Surrogate-model predictions

{"compound": "β-Ga2O3", "space_group": "C2/m", "system": "lanthanum substituting for gallium next to nitrogen substituting for oxygen", "method": "surrogate HSE", "remark": "shallow levels aren't counted", "(+1/0) thermodynamic transition level above the valence band edge [eV]": 1.9}
{"compound": "cubic Y2O3", "space_group": "Ia-3", "system": "C on O's site next to Ca on Y's site", "method": "surrogate HSE", "remark": "shallow levels aren't counted", "(+1/0) thermodynamic transition level above the valence band edge [eV]": 3.37}
{"compound": "β-SiC", "system": "nitrogen substituting for carbon next to zirconium substituting for carbon", "method": "ML-HSE", "remark": "shallow levels aren't counted", "(+3/+2) thermodynamic transition level above the valence band edge [eV]": 0.39}
{"compound": "cubic InP", "space_group": "F-43m", "system": "chlorine substituting for phosphorus next to an indium-site vacancy", "method": "ML-predicted HSE", "remark": "shallow levels aren't counted", "acceptor ionization energy (0/−1) [eV]": 0.47}
{"compound": "θ-Al2O3", "space_group": "C2/m", "system": "lithium substituting for aluminum next to lithium substituting for aluminum", "method": "ML-HSE", "remark": "shallow levels aren't counted", "(−1/−2) thermodynamic transition level above the valence band edge [eV]": 1.79}
{"compound": "rutile (TiO2)", "system": "sodium substituting for titanium next to an interstitial beryllium atom", "method": "surrogate HSE", "remark": "shallow levels aren't counted", "(+1/−1) thermodynamic transition level above the valence band edge [eV]": 0.73}
{"compound": "baddeleyite-type HfO2", "system": "silicon substituting for oxygen next to tungsten substituting for hafnium", "method": "ML-HSE", "remark": "shallow levels aren't counted", "(−1/−2) thermodynamic transition level above the valence band edge [eV]": 4.51}
{"compound": "zinc-blende SiGe", "system": "tin substituting for silicon next to a silicon-site vacancy, long-range-ordered alloy", "method": "surrogate HSE", "remark": "shallow levels aren't counted", "(+1/0) thermodynamic transition level above the valence band edge [eV]": 0.1}
{"compound": "hexagonal La2O3", "space_group": "P-3m1", "system": "copper substituting for lanthanum next to magnesium substituting for lanthanum", "method": "ML-HSE", "remark": "shallow levels aren't counted", "acceptor ionization energy (0/−1) [eV]": 1.04}
{"compound": "beta-Si3N4", "space_group": "P63/m", "system": "Sr on Si's site next to a vacancy of N", "method": "surrogate HSE", "remark": "shallow levels aren't counted", "(+1/−1) thermodynamic transition level above the valence band edge [eV]": 1.68}
{"compound": "2H-WSe2", "system": "aluminum substituting for tungsten next to an interstitial cobalt atom", "method": "estimated HSE", "remark": "shallow levels aren't counted", "acceptor ionization energy (0/−1) [eV]": 0.19}
{"compound": "2H-MoS2", "space_group": "P63/mmc", "system": "Ba on Mo's site next to F on S's site", "method": "estimated HSE", "remark": "shallow levels aren't counted", "(−1/−2) thermodynamic transition level above the valence band edge [eV]": 1.38}
{"compound": "diamond cubic Si", "system": "interstitial carbon atom next to an interstitial potassium atom", "method": "ML-predicted HSE", "remark": "shallow levels aren't counted", "(+1/0) thermodynamic transition level above the valence band edge [eV]": 0.65}
{"compound": "wurtzite GaN", "system": "oxygen substituting for nitrogen next to an interstitial vanadium atom", "method": "ML-predicted HSE", "remark": "shallow levels aren't counted", "(+3/+2) thermodynamic transition level above the valence band edge [eV]": 1.43}
{"compound": "cubic Cu2O", "space_group": "Pn-3m", "system": "bromine substituting for oxygen next to iodine substituting for oxygen", "method": "ML-HSE", "remark": "shallow levels aren't counted", "(0/−2) thermodynamic transition level above the valence band edge [eV]": 1.71}
{"compound": "low quartz (SiO2)", "system": "fluorine substituting for oxygen next to sulfur substituting for oxygen", "method": "ML-estimated HSE", "remark": "shallow levels aren't counted", "(+2/+1) thermodynamic transition level above the valence band edge [eV]": 0.49}